Properties predicted by machine learning for materials that may not exist.

When O7SrTe2 (Imma) is calculated with ML-r2SCAN, the net magnetic moment μ is 0.000 μ_B/atom.
We ran ML-HSEsol on the strontium lead oxide SrPb4O5 (P4/n) and found that its net magnetic moment μ is 0.000 μ_B/atom.
When BF7Sr2 (P2_1/c) is calculated with ML-r2SCAN+rVV10, the net magnetic moment μ is 0.000 μ_B/atom.
We ran ML-r2SCAN on Cu8MnO7Se2 (Pc) and found that its net magnetic moment μ is 0.003 μ_B/atom.